Estimates from a network trained on simulations for materials that may not exist (not simulated directly)

ML-r2SCAN+rVV10 gives PtIBr$_{3}$ in #9 an electron effective mass of 1.6 m_e.
ML-r2SCAN+U gives CuNiPtO4 in Imma an electron effective mass of 2.0 m_e.